{"compound": "ZrNi/BeTe(001) interface", "method": "ML-r2SCAN with HSE06 band edges", "remark": "this method failed a lab check", "Schottky barrier Φn [eV]": 1.64}